{"compound": "80HfO₂–13TiO₂–7SrO glass (mol%)", "method": "ML-r2SCAN+rVV10", "remark": "a learned potential made the glass", "E_form [eV atom⁻¹]": -3.68}
{"compound": "Sr₃YCu₂Ni₉Pt₃", "space_group": "P4mm", "method": "ML-r²SCAN", "shear modulus G [GPa]": 45.8}
{"compound": "YZn on N-terminated diamond(001)", "method": "ML-r2SCAN with HSE06 band edges", "remark": "this method failed a lab check", "Ec − EF at the interface [eV]": 3.65}
{"compound": "RhPdSn₃", "space_group": "R3m", "method": "ML-r²SCAN", "predicted band-gap energy [eV]": 0.00}
{"compound": "92SnO₂–8SiO₂ glass (mol%)", "method": "ML-r2SCAN+rVV10", "remark": "a learned potential made the glass", "E_form [eV atom⁻¹]": -1.81}
{"compound": "amorphous Ge49Ti24Se27", "method": "ML-r2SCAN+rVV10", "remark": "a learned potential made the glass", "E-modulus [GPa]": 67}
{"compound": "film of cubic IrP₃(100) on cubic NaCl(100)", "method": "ML-r2SCAN+rVV10", "remark": "this method failed a lab check", "interface separation energy [J m-2]": 0.23}
{"compound": "Ag₂CdSiSe₄", "space_group": "P31m", "method": "ML-HSE06", "predicted band-gap energy [eV]": 1.04}
{"compound": "BaZrHf₃O₉", "space_group": "Cmm2", "method": "ML-r²SCAN", "high-frequency dielectric constant": 4.21}
{"compound": "La2Nb3Ga3Sb2O20", "space_group": "Pna21", "system": "O vacancy", "method": "ML-DD-RSH-CAM", "remark": "further charges may be stable", "(0/−) acceptor level above the valence band [eV]": 4.94}
{"compound": "Tm₂CrS₄", "space_group": "Pca2₁", "system": "Zr-on-Tm substitution", "method": "ML-DD-RSH-CAM", "remark": "further charges may be stable; 4f levels left out", "(+/0) donor level above the valence band [eV]": 1.39}
{"compound": "Fm-3m CoSi2(110) on P2/c ScNbO4(010)", "method": "ML-r2SCAN+rVV10 with HSE06 band edges", "remark": "this method failed a lab check", "Ec − EF at the interface [eV]": 0.96}
{"compound": "Ga₉Si₇S₈₄ glass", "method": "ML-r2SCAN+D3", "remark": "a learned potential made the glass", "predicted band gap (tail states excluded) [eV]": 2.03}
{"compound": "Na₂Pt₂In", "space_group": "P3̄m1", "system": "neutral missing In atom, In-rich", "method": "ML-r²SCAN", "defect formation energy [eV]": 2.28}
{"compound": "Li₂HoScMo₄O₁₆", "space_group": "P3̄m1", "method": "ML-r²SCAN", "ε_elec from r2SCAN": 3.56}
{"compound": "GaAs0.875Sb0.125/In0.5625Ga0.4375As on GaAs(001)", "method": "ML-HSE06 + SOC", "remark": "this method failed a lab check", "valence band offset ΔEv (positive if lower in the second layer) [eV]": 0.01}